Surrogate-model predictions

Formula; Method; Work of separation [J/m²]
film of IrGe(001) on Ni3S2(10-11); ML-r2SCAN+rVV10; 1.6
film of Cu3Au(100) on TiH2(101); ML-r2SCAN+rVV10; 2.6